Approximate values: calculated results with some random noise added.

For a system consisting of Mo alloyed with Hg (T = 650 K), the approximate r2SCAN free energy of grain boundary segregation is about -1.0 eV.
With the approximate r2SCAN functional, the free energy of grain boundary segregation for Ru alloyed with Li (T = 700 K) works out to -0.5 eV.
If you need the free energy of grain boundary segregation for Ag alloyed with Cd (T = 550 K), approximate r2SCAN gives about 0.0 eV.
If you need the free energy of grain boundary segregation for Ru alloyed with Re (T = 800 K), approximate r2SCAN gives -0.19 eV.
[approximate r2SCAN] The free energy of grain boundary segregation for K in Cu at 500 K is -1.83 eV.
[approximate r2SCAN] The free energy of grain boundary segregation for Zn in Ir at 900 K is about -0.4 eV.
